These calculated values have been blurred a little, so none is exact

Formula, Symmetry, System, Functional, Remark, Result
c-silicon, -, pair made of substitutional bismuth and substitutional carbon (Bi(Si)–C(Si)), approximate HSE06 hybrid DFT, -, association energy for Fermi level at the conduction band minimum (> 0 is attractive) 0.61 eV
low quartz (silica), -, pair made of a magnesium substitutional on silicon and a copper interstitial (Mg(Si)–Cu(i)), approximate HSE06 hybrid DFT, Mg_Si–Cu_i(0) can rearrange into a lower defect; Mg_Si–Cu_i can rearrange into a lower defect, association energy for Mg(Si)⁻¹ + Cu(i)⁺¹ ⇌ (Mg(Si)-Cu(i))⁰ (> 0 is attractive) 4.19 eV
monoclinic HfO2, P21/c, Ti on Hf's site next to Y on Hf's site, approximate HSE06 hybrid DFT, -, association energy for Ti(Hf)⁰ + Y(Hf)⁰ ⇌ (Ti(Hf)-Y(Hf))⁰ (> 0 is attractive) 0.43 eV
beta-silicon nitride, -, pair made of a phosphorus substitutional on silicon and an oxygen interstitial (P(Si)–O(i)), approximate HSE06 hybrid DFT, -, association energy for P(Si)⁺¹ + O(i)⁰ ⇌ (P(Si)-O(i))⁺¹ (> 0 is attractive) 0.05 eV